Estimated by a model fitted to DFT

formula, case, method, migration barrier [eV]
ZrO2, "+2 state of Ru in interstitial configuration, monoclinic", ML-r2SCAN, 3.47